ML-r²SCAN with HSE06 band edges predicts that antisite Zn on the Li sublattice (ZnLi) in monoclinic Li$_{10}$Zn$_{3}$Cd$_{2}$O$_{10}$ (P2$_{1}$, No. 4) (in the growth regime where the defect forms most readily) (remark: further charges may be stable) has a formation energy with Fermi level in mid gap of -0.13 eV.
ML-DFT-HSE06 predicts that rhombohedral Sr$_{3}$SeF$_{4}$ (R$\bar{3}$m, No. 166) has a predicted band gap of 3.96 eV.